Estimates, from a fitted model

# ML-estimated energy gap [eV]; ML-estimated Debye temperature [K]; ML-estimated bulk modulus K [GPa]; ML-estimated linear thermal expansion coefficient [10⁻⁶ K⁻¹]
Ba0.06Sr0.94Se | 3.8, 255, 46.2, 14.9
Mg0.066Zn1.034Cu1.95Sn0.96Se4 | 1.0, 248, 61, 9.3
Pna21 LaAgO2 | 3.1, 260, 87, 7.9
selenium(II) chloride (SeCl2) | 2.7, 137, 9.8, 35.4
BaGa4Se6.97S0.03 | 2.8, 224, 40.3, 10.5
Ba2ZnP2 | 1.3, 242, 42.6, 14.1
Na3CeSb2 | 0.77, 231, 31.9, 23.6
In2Mo4Se5S6 | 1.2, 234, 48.6, 10.0